Estimates, from a fitted model

SrPa2O6 is described by an ML-estimated formation enthalpy of -3.86 eV/atom.